# Estimates from a network trained on simulations for real and hypothetical materials

MgSc4Se5 in I4/m by ML-DFT (r2SCAN) → plasma energy 4.00 eV
Y10GeRh5 in Pnma by ML-DFT (r2SCAN) → plasma energy 1.56 eV
Zr₂CoZn₁₆ in #160 by ML-DFT (r2SCAN) → plasma energy 2.88 eV
Hf₄MoIr₅ in #123 by ML-DFT (r2SCAN) → plasma energy 5.48 eV
Tb₂Ir₂Sn in #15 by ML-DFT (r2SCAN) → plasma energy 2.60 eV
SrPt2Au3 in P6/mmm by ML-DFT (r2SCAN) → plasma energy 5.00 eV
Sc₃Ga₂Al in #123 by ML-DFT (r2SCAN) → plasma energy 3.48 eV
Y₆Mg₂₃ in #225 by ML-DFT (r2SCAN) → plasma energy 2.35 eV
Ba₆Ga₄FePt₈ in #99 by ML-DFT (r2SCAN) → plasma energy 2.23 eV
Mn₈C₃ON₃ in #166 by ML-DFT (r2SCAN) → plasma energy 2.37 eV
Au₄In₂Sn in #11 by ML-DFT (r2SCAN) → plasma energy 5.61 eV
Ba₃In₂Au₄ in #14 by ML-DFT (r2SCAN) → plasma energy 2.34 eV